Rough figures, taken from calculations and perturbed at random.

The approximate r2SCAN result for the charge-state transition level (+/0) referenced to the VBM of a nearest-neighbor Se(Si)–Se(Si) pair in Si-I is about 0.59 eV.
For a system consisting of a nearest-neighbor La(Zr)–Ge(Zr) pair in monoclinic ZrO2, the approximate HSE06 charge-state transition level (-/3-) referenced to the VBM is about 4.0 eV.
Going by approximate r2SCAN, the charge-state transition level (0/-) referenced to the VBM for a nearest-neighbor Zn(Al)–Be(Al) pair in wurtzite AlN (P63mc, hexagonal) should be about 0.61 eV.
The approximate HSE06 charge-state transition level (3+/2+) referenced to the VBM for F on O's site next to W on In's site in InGaZnO4 (P2/m, an ordered alloy) is about 2.45 eV.
Within approximate HSE06, the charge-state transition level (0/-) referenced to the VBM for a nearest-neighbor Vac(B)–Si(B) pair in h-BN comes to 3.28 eV.
Property: charge-state transition level (0/-) referenced to the VBM; system: a nearest-neighbor Vac(Si)–Hf(Si) pair in low quartz (SiO2) (remark: the host may rearrange around Hf_Si–v_Si(-1); Hf_Si–v_Si can rearrange into a lower defect); approximate HSE06 value: about 2.52 eV.
The approximate PBE0 value of the charge-state transition level (0/2-) referenced to the VBM for In on Hf's site next to Lu on Hf's site in monoclinic HfO2 (P21/c) (remark: the host may rearrange around In_Hf–Lu_Hf(0)) is 1.53 eV.
Here the charge-state transition level (-/2-) referenced to the VBM for a nearest-neighbor Si(Al)–Hf(Al) pair in w-AlN (remark: the host may rearrange around Hf_Al–Si_Al(-2)) is given by approximate HSE06 as 5.31 eV.
Here the charge-state transition level (3+/2+) referenced to the VBM for a nearest-neighbor S(C)–P(C) pair in diamond (C) (remark: P_C–S_C(+3) may not be converged) is given by approximate r2SCAN as about -0.05 eV.
The approximate PBE0 data give the charge-state transition level (3+/+) referenced to the VBM for a nearest-neighbor N(O)–F(O) pair in bixbyite Y2O3 as about 2.0 eV.
Density functional theory with approximate r2SCAN puts the charge-state transition level (+/0) referenced to the VBM for B on C's site next to Ge on C's site in C (Fd-3m) at about -0.01 eV.
Entry for F on O's site next to Sr on La's site in hexagonal La2O3 (P-3m1): approximate HSE06 charge-state transition level (+/0) referenced to the VBM = 0.2 eV.
Property: charge-state transition level (5+/+) referenced to the VBM; system: a nearest-neighbor Ge(Ga)–C(O) pair in monoclinic Ga2O3 (remark: C_O–Ge_Ga(+5) may not be converged; the host may rearrange around C_O–Ge_Ga(+5)); approximate r2SCAN value: 0.8 eV.
At the approximate r2SCAN level, the charge-state transition level (2+/+) referenced to the VBM for a nearest-neighbor Si(B)–As(B) pair in cubic BAs is about 0.3 eV.
Evaluating the charge-state transition level (2+/0) referenced to the VBM for a nearest-neighbor H(i)–Si(Ga) pair in zinc-blende GaAs with approximate HSE06 gives 0.3 eV.
The short answer is that the approximate r2SCAN charge-state transition level (0/-) referenced to the VBM for a nearest-neighbor Vac(Mo)–Ta(Mo) pair in 2H-MoS2 is about -0.67 eV.
